Rough figures, taken from calculations and perturbed at random

Task: estimate the approximate HSE06 result for a Li-on-Al substitution adjacent to an O-on-N substitution (LiAl–ON) in AlN.
Answer: complex binding energy for (Li_Al–O_N)⁰ formed from Li_Al⁻ + O_N⁺ (energy released on pairing) 1.57 eV